A fitted model's guesses (not simulated directly):

ML-DFT-HSE06 gives Hg<sub>3</sub>Bi<sub>2</sub>P<sub>4</sub> (Cm) a predicted VBM–CBM gap of 0.00 eV.